Surrogate-model predictions

{"formula": "rock-salt MgO", "case": "Nb-on-Mg substitution next to F on the O sublattice", "xc": "ML-estimated HSE06", "binding energy (positive if they attract) (F_O(+1) + Nb_Mg(0) + e⁻ → F_O–Nb_Mg(0)) [eV]": 0.64}
{"formula": "tetragonal SrTiO3", "case": "nearest-neighbor pair of Zr at a Ti site and P replacing a Sr atom", "xc": "surrogate HSE06", "binding energy at E_F = the host's own trapped hole's level [eV]": 0.13}
{"formula": "corundum (Al2O3)", "case": "1NN complex of the As_Al substitutional defect with substitutional La on the Al site", "xc": "surrogate HSE06", "remark": "shallow levels aren't counted", "+2/0 thermodynamic level (from VBM) [eV]": 3.89}
{"formula": "AlAs", "case": "C atom at an interstitial site in the +2 charge state, zinc-blende", "xc": "surrogate HSE06", "diffusion barrier [eV]": 1.01}
{"formula": "baddeleyite-type HfO2", "case": "B-on-Hf substitution as a nearest neighbour of Lu substituting for Hf", "xc": "ML-HSE06", "binding energy with pair and constituents neutral [eV]": 1.39}
{"formula": "4H-SiC", "case": "complex of Ru on the Si sublattice and the Mn interstitial at nearest-neighbour separation", "xc": "ML-predicted HSE06", "association energy for Ru_Si(+1) + Mn_i(+2) → Ru_Si–Mn_i(+3) [eV]": -0.01}
{"formula": "crystalline InGaZnO4, with Ga and Zn ordered in rows", "case": "F_O-Re_Zn complex", "xc": "ML-estimated HSE06", "binding energy (positive if they attract) (F_O(+1) + Re_Zn(+1) → F_O–Re_Zn(+2)) [eV]": -0.39}
{"formula": "bixbyite In2O3", "sg": "Ia-3", "case": "Be_i interstitial beside zinc substituting for indium", "xc": "ML-estimated HSE06", "neutral binding energy [eV]": 3.25}
{"formula": "α-quartz GeO2", "sg": "P3121", "case": "Ca in place of one Ge atom paired with substitutional P on the Ge sublattice", "xc": "surrogate HSE06", "binding energy evaluated at the host's own trapped hole's level [eV]": -0.07}
{"formula": "cubic Sc2O3", "sg": "Ia-3", "case": "Zn_Sc-Ni_i pair", "xc": "surrogate HSE06", "remark": "shallow levels aren't counted", "transition level below conduction band (-1/-3) [eV]": 0.2}
{"formula": "orthorhombic Si2N2O", "case": "lanthanum substituting for silicon next to a beryllium atom at an interstitial site", "xc": "ML-estimated HSE06", "neutral complex dissociation energy [eV]": 3.42}
{"formula": "litharge-type SnO", "case": "Ti at a site normally held by Sn directly beside substitutional Na on the Sn site", "xc": "estimated HSE06", "binding energy (Fermi level at the valence band's top) [eV]": 0.02}
{"formula": "2H-WSe2", "sg": "P63/mmc", "case": "Be at a site normally held by W directly beside the C-on-Se substitution", "xc": "estimated HSE06", "fixed-charge binding energy (q = 0) [eV]": 0.68}
{"formula": "ZnTe", "sg": "F-43m", "case": "vacancy-mediated Si diffusion, zinc-blende, on Te's site, paired with a vacancy of Te, charge +2", "xc": "ML-estimated HSE06", "diffusion barrier [eV]": 1.38}
{"formula": "diamond cubic Si", "sg": "Fd-3m", "case": "Pd on Si's site next to interstitial vanadium (V, which isn't a vacancy)", "xc": "ML-HSE06", "binding energy of the complex for Pd_Si (q = 0) + vanadium_i (q = +2) -> (Pd_Si-vanadium_i) (q = +2) (positive if bound) [eV]": 0.86}
{"formula": "cuprite Cu2O", "case": "Si on O's site next to a vacancy of Cu", "xc": "estimated HSE06", "binding energy (Fermi level at the valence band's top) [eV]": 2.02}
{"formula": "wurtzite ZnO", "case": "Li_Zn substitution beside a Fe atom occupying a Zn site", "xc": "ML-predicted HSE06", "binding energy when E_F lies at mid-gap [eV]": 0.59}
{"formula": "hexagonal GaN", "case": "C at a site normally held by N and the Cr interstitial on neighbouring sites", "xc": "ML-predicted HSE06", "binding energy in the neutral charge state [eV]": 3.01}
{"formula": "hexagonal La2O3", "case": "C in place of one La atom next to a Zn atom occupying a La site", "xc": "ML-estimated HSE06", "remark": "shallow levels aren't counted", "E(-5/-6) − E_VBM [eV]": 4.54}
{"formula": "zinc-blende SiGe", "sg": "F-43m", "case": "nearest-neighbor pair of a P atom occupying a Si site and a N atom occupying a Ge site, an ordered alloy", "xc": "estimated HSE06", "complex binding energy, N_Ge(-1) + P_Si(+1) → N_Ge–P_Si(0) [eV]": 1.22}
{"formula": "zinc-blende InP", "sg": "F-43m", "case": "Ta occupying one In site directly beside one Mn atom in an interstitial position", "xc": "ML-predicted HSE06", "remark": "shallow levels aren't counted", "location of ε(+3/+2) above the valence band edge [eV]": 0.32}
{"formula": "HfZrO4", "sg": "Pc", "case": "potassium atom at an interstitial site beside interstitial potassium, an ordered alloy", "xc": "estimated HSE06", "binding energy (positive if they attract) (K_i(-1) + K_i(+1) → K_i–K_i(0)) [eV]": 0.46}
{"formula": "GaSb-I", "case": "Ba on Ga's site next to Ga on Sb's site", "xc": "ML-predicted HSE06", "association energy for Ba_Ga(-1) + Ga_Sb(-1) → Ba_Ga–Ga_Sb(-2) [eV]": 0.18}
{"formula": "baddeleyite (ZrO2)", "case": "Ca in place of one Zr atom next to a P atom occupying an O site", "xc": "estimated HSE06", "binding energy of the -3 complex [eV]": -0.4}